Learned estimates of DFT results for possibly hypothetical materials

compound	symmetry	theory	result
Co(0001) on Sb2O3(100) (valentinite structure)	-	ML-r²SCAN+rVV10 with HSE06 band edges	electron injection barrier 1.16 eV
Ni5Pd	Amm2	ML-DFT-r2SCAN	ħω_p 5.96 eV